Values estimated by a neural network for real and hypothetical materials.

Formula, Symmetry, System, Theory, Result
BaSb2S4, "P21/c, No. 14", at 300 K, ML-r2SCAN+rVV10, isotopically pure κ_ph 0.88 W/mK
(001)-oriented K3In4NiH3O4F14 surface, "P21, No. 4", -, ML-DFT (r2SCAN), E_surf 0.39 J/m2